crystal  theory  interface energy [J/m²]
film of ScNi on Si(111)  ML-DFT-r2SCAN  -0.72
film of PdSb on AlSb(001)  ML-DFT-r2SCAN  0.44
film of ZrIr<sub>2</sub> on GaSb(110)  ML-DFT-r2SCAN  0.72
film of Au<sub>3</sub>Cu on Ge(110)  ML-DFT-r2SCAN  0.59